Approximate values: calculated results with some random noise added.

Evaluating the dopant energy difference (Si0.5Ge0.5 interior minus Ge interior) for the Si0.5Ge0.5/Ge(001) heterojunction with H incorporated interstitially at the interface (areal density 1.55 × 10¹⁴ cm⁻²) (remark: the alloy is an ordered stand-in) with approximate HSE06 hybrid DFT gives about -0.18 eV.
Evaluating the impurity transfer energy from bulk In0.5Ga0.5P to bulk In0.5Al0.5P for Sn_Al, Sn_Ga or Sn_In at the In0.5Al0.5P/In0.5Ga0.5P(001) interface (areal density 1.55 × 10¹⁴ cm⁻²) with approximate r2SCAN meta-GGA gives about -0.03 eV.
Note on K_i migration in wurtzite beryllia (+1 charge state): migration barrier in the (0 0 1) plane with approximate HSE06 hybrid DFT is 1.06 eV.
As for the a-Si0.8Hf0.2O2/4H-SiC heterojunction (remark: a learned potential made the glass), the valence band offset (barrier for holes) with approximate r2SCAN with hybrid band edges comes out at about 4.11 eV.
Using approximate r2SCAN meta-GGA, we find that the E_mig for 3D diffusion for Ru_i migration in diamond-cubic carbon (neutral, unpaired electrons: 2) (remark: If the spin changes on the way, to 0 unpaired electrons, the barrier in r2SCAN could be as low as 4.01 eV; If the spin changes on the way, to 0 unpaired electrons, the barrier in HSE06 could be as low as 3.85 eV) is about 4.40 eV.
[approximate HSE06 hybrid DFT] The pairing energy for Fermi energy at the conduction band edge (isolated defects minus complex) for the S_O-Ga_Zn associate in zinc(II) oxide is -0.17 eV.
Modelling As on Ge's site next to a vacancy of O in rutile GeO2 (P42/mnm) with approximate r2SCAN meta-GGA, one finds that the E_rel (lowest found at r = 3.35 Å, q = +3, zero at the nearest pair) is -0.25 eV.
The approximate r2SCAN meta-GGA number for the (−/2−) CTL above the VBM of the V_B-Be_B associate in h-boron nitride (remark: Be_B–v_B can rearrange into a lower defect) is 2.79 eV.
The approximate r2SCAN meta-GGA prediction for the pairing energy for (Cl_C–Mg_Si)′ from Cl_C^• + Mg_Si′′ (isolated defects minus complex) of Cl on C's site next to Mg on Si's site in 4H-SiC (P63mc) is about 2.37 eV.
If you need the segregation energy E_seg from the Si0.5Ge0.5 interior for the Si0.5Ge0.5/Si(111) heterojunction with Li incorporated interstitially at the interface (areal density 1.95 × 10¹⁴ cm⁻²) (remark: the alloy is an ordered stand-in), approximate HSE06 hybrid DFT gives about 0.0 eV.
What does approximate r2SCAN+rVV10 with HSE06 band edges give for the hole barrier from In4Sn3O12 into KLaTe2 of the triclinic In4Sn3O12(001)/rhombohedral KLaTe2(0001) interface? -2.89 eV.
According to approximate r2SCAN+rVV10 with HSE06 band edges, the electron barrier from PbI2 into HfSe2 for monolayer HfSe2 stacked on monolayer PbI2 equals -0.7 eV.
The approximate r2SCAN meta-GGA functional places the segregation energy at the most favorable site for Ge in Cu at 750 K at -0.55 eV.
[approximate HSE06 hybrid DFT] The pairing energy for neutral pair from neutral constituents (isolated defects minus complex) for the Na_i-B_Si associate in silicon is about 1.10 eV.
If you need the Gibbs energy of GB segregation for the Mo host with Na solute at T = 550 K, approximate r2SCAN meta-GGA gives about -1.13 eV.
For the electron barrier from AlAs0.3125Sb0.6875 into InAs0.9375Sb0.0625 for the interface of AlAs0.3125Sb0.6875 with InAs0.9375Sb0.0625 (substrate: InAs(110)), the approximate HSE06+SOC value is about -0.92 eV.
We report the approximate r2SCAN (Ansatz, on a learned potential's structure, mesh ang: 32) segregation energy per defect for a Σ3(111) grain boundary in Mo with S in hole 1 and S in hole 3 as about -1.91 eV.
With approximate HSE06 hybrid DFT, the (0/−) CTL below the CBM for the Nb_Zr-La_Zr associate in m-zirconium dioxide is 1.4 eV.
